Au1 Cs1 Ge1 Se3 (space group No. 139)
functional: ML-r2SCAN
electronic contribution to the dielectric constant from r2SCAN: 5.2

Al1 Mo1 O12 P3 (space group No. 14)
functional: ML-r2SCAN
high-frequency dielectric constant: 3.2

Cs3PO4 (space group P213)
functional: ML-r2SCAN
electronic contribution to the dielectric constant from r2SCAN: 2.6

F8 Ga1 Ge2 K1 (space group No. 2)
functional: ML-r²SCAN and r²SCAN+rVV10
high-frequency dielectric constant: 2.5

Cu2 Mn4 Ni1 O16 Sr4 (space group No. 2)
functional: ML-r²SCAN+U and HSE06
high-frequency dielectric constant: 5.4

Li1 Na3 O6 Pu2 (space group No. 12)
functional: ML-r2SCAN
high-frequency dielectric constant: 3.9

Cs1 Ge2 Li2 N7 Nb2 (space group No. 1)
functional: ML-r2SCAN
electronic contribution to the dielectric constant from r2SCAN: 5.3

O8 Pb1 Rb2 Se2 (space group No. 166)
functional: ML-r2SCAN
high-frequency dielectric constant: 3.1